Machine-learning estimates, not calculations

{"formula": "Cu(001) on GeO2(100) (rutile structure)", "xc": "ML-estimated r²SCAN+rVV10", "remark": "this method failed a lab check: a work of adhesion's change between two substrates", "work of interfacial separation per unit area [J/m^2]": 0.9}
{"formula": "titanium ditelluride (0001)/Pt3Ge(112) junction", "xc": "ML-estimated r²SCAN+rVV10", "interface separation energy [J/m^2]": 1.2}
{"formula": "KPrO2(0001)/InSbS3(001) junction", "xc": "ML-estimated r²SCAN+rVV10", "interface separation energy [J/m^2]": 0.6}
{"formula": "rhodium(110)/LaZn(110) junction", "xc": "ML-estimated r²SCAN+rVV10", "interface separation energy [J/m^2]": 4.2}
{"formula": "NdHg(110)/Ti2AlN(0001) junction", "xc": "ML-estimated r²SCAN+rVV10", "interface separation energy [J/m^2]": 2.9}
{"formula": "barium nickelate (10-10)/nickel fluoride (110) junction", "xc": "ML-estimated r²SCAN+rVV10", "interface separation energy [J/m^2]": 0.5}
{"formula": "I4/mmm K2MgH4(001) on Fddd RuAl2(001)", "xc": "ML-estimated r²SCAN+rVV10", "interface separation energy [J/m^2]": 0.6}
{"formula": "BaNb4O6(001)/lanthanum copper oxyselenide (100) junction", "xc": "ML-estimated r²SCAN+rVV10", "remark": "this method failed a lab check: work of separation", "interface separation energy [J/m^2]": 1.5}
{"formula": "C2/m Pt3Si(10-1) on Pm-3m SrTiO3(110)", "xc": "ML-estimated r²SCAN+rVV10", "remark": "this method failed a lab check: work of separation", "interface separation energy [J/m^2]": 1.4}
{"formula": "cubic carbon(110)/copper aluminum ditelluride (110) junction", "xc": "ML-estimated r²SCAN+rVV10", "interface separation energy [J/m^2]": 2.1}
{"formula": "BaPd(010)/barium peroxide (110) junction", "xc": "ML-estimated r²SCAN+rVV10", "remark": "this method failed a lab check: work of separation", "interface separation energy [J/m^2]": 0.5}
{"formula": "Fm-3m ScAs(100) on P63mc PbI2(0001)", "xc": "ML-estimated r²SCAN+rVV10", "remark": "this method failed a lab check: work of separation", "interface separation energy [J/m^2]": 0.3}